Calculated results with some random noise added

{"formula": "HfO2", "sg": "Pca21", "case": "N on O's site next to Y on Hf's site", "xc": "approximate DFT-HSE06", "charge-state transition level (+/0) under the CBM [eV]": 3.95}
{"formula": "bixbyite Sc2O3", "case": "diffusion of interstitial Ta, 5+ charge state", "xc": "approximate DFT-r2SCAN", "remark": "r2SCAN's barrier changed by -0.33 eV from the smaller supercell to the larger, so it may not be converged in the cell's size", "3D migration energy barrier Em [eV]": 3.51}